Properties predicted by machine learning for known or invented materials (not first-principles results).

Calculations on glassy zinc tellurium oxide (Zn0.71Te0.29O1.29) with ML-DFT (r2SCAN) (remark: a learned potential made the glass) yield a static dielectric constant of 15.
With ML-DFT (r2SCAN), we obtain for Y3N (space group P63/mcm) a bulk modulus of 63 GPa.
Calculations on Zr3Mg/a-Al2O3 with ML-DFT (r2SCAN) (remark: a learned potential made the glass; this method failed a lab check) yield an effective work function of 3.5 eV.
Calculations on the β-(AlxGa1−x)2O3 (x = 0.625)–β-AlxIn1−xGaO3 (x = 0.5) heterointerface, (010) orientation, at the in-plane lattice constant of β-Ga2O3 with an ML model of a dielectric-dependent hybrid+SOC (remark: this method failed a lab check) yield a hole barrier from the first layer into the second of -0.3 eV.
With ML-r2SCAN+U, we obtain for BaUNbO6 (space group P-31c) a mean electron mass of 9 m_e.
With ML-hybrid DFT (HSE06), we obtain for Cl_{O} in α-boron suboxide (remark: further charges may be stable) a transition level above valence band (+1/0) of 2.6 eV.
With ML-DFT (r2SCAN), we obtain for amorphous N41Si34H25 at 2.031 g/cm³ (remark: a learned potential made the glass) a static dielectric constant of 5.6.
With ML-DFT (r2SCAN), we obtain for Cs3Rb3Zn2O5 (space group Cm) a mean electron mass of 0.4 m_e.
Calculations on SrZr0.5Ti0.5O3/La0.5Bi0.5ScO3 on Ba0.5Pb0.5TiO3(001) with an ML model of a dielectric-dependent hybrid+SOC (remark: this method failed a lab check) yield a hole barrier from the first layer into the second of -1.0 eV.
Calculations on I-42d AgGaS2(101) on P42/nmc HfO2(101) with ML-r2SCAN+rVV10 with HSE06 band edges yield a valence offset (film less substrate) of 2.5 eV.
Calculations on KBaYMoO6 (space group F-43m) with ML-r2SCANh yield an energy of formation of -2.9 eV/atom.
Calculations on Cs2RbPuBr6 (space group P312) with ML-hybrid DFT (HSE06) yield an estimated band gap of 3.6 eV.
Calculations on Nd3SbSe3 (space group R3c) (temperature: 300) with ML-DFT (r2SCAN) yield a mean lattice thermal conductivity with one isotope of each element at 300 K by the Boltzmann equation in r2SCAN of 1.5 W/(m K).
With ML-r2SCAN+rVV10, we obtain for glassy zinc magnesium indium tungsten oxide (Zn0.69Mg0.12In0.11W0.08O1.215) (remark: a learned potential made the glass) a formation energy of -1.8 eV/atom.
With ML-r2SCAN+rVV10, we obtain for Pm-3m ScAl3(111) on Pm-3n W(111) (remark: this method failed a lab check) a work of separation of 4.3 J/m².
Calculations on glassy (Sn0.75Ge0.25)O2 with ML-r2SCAN+rVV10 (remark: a learned potential made the glass) yield a formation energy of -1.7 eV/atom.
With ML-r2SCAN+rVV10, we obtain for CaGaBi2Br3O4 (space group Cmc21) a hole mass of 2.3 m_e.
With ML-DFT (r2SCAN), we obtain for the (31-1) Cd2ZrGe2O8 surface (space group C2/m) a surface energy of 0.8 J/m2.
Calculations on PtS(100) (P42/mmc)/TeO2(100) (P41212) with ML-r2SCAN+rVV10 with HSE06 band edges yield a valence offset (film less substrate) of 1.9 eV.
Calculations on HfNp2O7 (space group Pa-3) with ML-hybrid DFT (HSE06) yield an energy of formation of -3.2 eV/atom.
Calculations on Al(100) (Fm-3m) on BaTiF6(11-20) (R-3m) with ML-r2SCAN+rVV10 with HSE06 band edges (remark: this method failed a lab check) yield an electron barrier of 0.5 eV.
With ML-r2SCAN+rVV10, we obtain for a film of Au(001) on Y2SiO5(001) (remark: this method failed a lab check) a work of separation of 0.8 J/m².
With ML-r2SCAN+rVV10, we obtain for the Pt(100)/monolayer WSe2 contact a unrelaxed work of separation of 1.3 J/m².
With ML-hybrid DFT (HSE06), we obtain for amorphous Ge16S76Te8 (remark: a learned potential made the glass) an estimated gap without tail states of 2.7 eV.